Within ML-r²SCAN, Au1 In1 Sr4 (P2₁/m, no. 11) is found to have a plasma frequency of 1.99 eV.
Ag2 Pd1 Y1 (I4/mmm, no. 139) was studied in ML-r²SCAN, where its plasma frequency equals 4.74 eV.
Au1 Pd1 Sr6 (I4/mmm, no. 139) was studied in ML-r²SCAN, where its plasma frequency equals 3.05 eV.
Nb2 Rh1 Ta1 (P4₂/mmc, no. 131) was studied in ML-r²SCAN, where its plasma frequency equals 3.78 eV.
Within ML-r2SCAN+rVV10, Bi1 S1 Y2 (R3̄m, no. 166) is found to have a plasma frequency of 3.78 eV.
Within ML-r²SCAN, Si2 Ti1 V4 W1 (P4̄m2, no. 115) is found to have a plasma frequency of 3.28 eV.
Hf1 La1 Pt2 (Cmcm, no. 63) was studied in ML-r²SCAN, where its plasma frequency equals 3.74 eV.
Within ML-r²SCAN, In1 Mn5 Rh6 (Immm, no. 71) is found to have a plasma frequency of 3.36 eV.
Within ML-r²SCAN, Cr2 Si5 Ti4 (Ibam, no. 72) is found to have a plasma frequency of 1.86 eV.
Within ML-r²SCAN, Hf2 Mg3 N4 (R3̄m, no. 166) is found to have a plasma frequency of 3.58 eV.
Au6 La1 Mg9 Nb3 Zn5 (F4̄3m, no. 216) was studied in ML-r²SCAN, where its plasma frequency equals 2.08 eV.
La3 Rh4 Si2 (C2/m, no. 12) was studied in ML-r²SCAN, where its plasma frequency equals 3.02 eV.
Au8 Sn2 Zn1 (C2/m, no. 12) was studied in ML-r²SCAN, where its plasma frequency equals 5.82 eV.
Ni2 Sn3 Y1 (I4/mmm, no. 139) was studied in ML-r²SCAN, where its plasma frequency equals 4.25 eV.
In2 Pd8 Rh1 (Cmmm, no. 65) was studied in ML-r²SCAN, where its plasma frequency equals 3.59 eV.
Within ML-r2SCAN+rVV10, Fe1 La1 (Cmcm, no. 63) is found to have a plasma frequency of 2.49 eV.
Sr3CaPt2 (C2/m) was studied in ML-r²SCAN, where its plasma frequency equals 2.22 eV.
Within ML-r²SCAN, Mg1 Pd4 Sc2 Y1 (R3̄m, no. 166) is found to have a plasma frequency of 5.01 eV.
Within ML-r²SCAN, B1 N12 Pd3 (Pmmm, no. 47) is found to have a plasma frequency of 2.23 eV.
Within ML-r²SCAN, As1 Ba1 Sc3 (P4/nmm, no. 129) is found to have a plasma frequency of 1.85 eV.
Within ML-r²SCAN, ScCoOsIn (F-43m) is found to have a plasma frequency of 3.06 eV.
Within ML-r²SCAN, Hf2ZnCo5Sn (I-42m) is found to have a plasma frequency of 2.53 eV.
Ga1 Pt5 V6 (Immm, no. 71) was studied in ML-r²SCAN, where its plasma frequency equals 3.06 eV.
Ba3Hf3ThCo2P8 (P4/nmm) was studied in ML-r²SCAN, where its plasma frequency equals 2.51 eV.
Ag6 Al3 Au15 In3 Ti5 (P31m, no. 157) was studied in ML-r²SCAN, where its plasma frequency equals 2.95 eV.
Within ML-r²SCAN, Cu1 Hf1 In4 Pd1 Sc1 (C222, no. 21) is found to have a plasma frequency of 3.91 eV.
Within ML-r²SCAN, C2 La6 Ni3 Pd3 (P4mm, no. 99) is found to have a plasma frequency of 2.55 eV.
Within ML-r²SCAN, Cu3 Ni2 Y2 (P4/nbm, no. 125) is found to have a plasma frequency of 3.91 eV.
Within ML-r²SCAN, Au3 Pt5 (Cmmm, no. 65) is found to have a plasma frequency of 5.76 eV.
Ba3 Ga2 In1 Sr3 (P6̄2m, no. 189) was studied in ML-r²SCAN, where its plasma frequency equals 1.74 eV.
Ir8In2Sb (P4/mmm) was studied in ML-r²SCAN, where its plasma frequency equals 3.76 eV.
Fe1 Ge2 Hf2 Ni1 Ti2 (P4mm, no. 99) was studied in ML-r²SCAN, where its plasma frequency equals 2.36 eV.